Approximate values from a learned model for possibly hypothetical materials (not calculations)

Calculations on Sr₂CoGe₂O₇ (space group C2/c) (at 300 K) with ML-r²SCAN+U yield a lattice contribution to thermal conductivity in the isotopically pure limit of 1.8 W/mK.